CoSn2O5 (Cmcm) (at 300 K) was studied in ML-r2SCAN+U, where its lattice thermal conductivity without isotope scattering equals 7.7 W/m·K.